Estimated by a model fitted to DFT

ML-estimated r2SCAN+rVV10 gives the cubic Ge (110)/tetragonal LaCuOSe (100) interface an ideal work of separation of 0.98 J m⁻². ML-estimated r2SCAN+rVV10 predicts that Fm-3m Au(111) on R-3m RbTbSe2(0001) (remark: this method failed a lab check: work of separation) has an ideal work of separation of 0.46 J m⁻².